ML-r2SCAN+rVV10 with HSE06 band edges predicts that a Ni3S2(21-31)/XeIF7(001) Schottky contact (remark: this method failed a lab check) has a Schottky barrier to the conduction band of 1.00 eV.
ML-r2SCAN+rVV10 with HSE06 band edges gives an Ag(100)/Zr2N2S(10-10) Schottky contact (remark: this method failed a lab check) a Schottky barrier to the conduction band of 0.07 eV.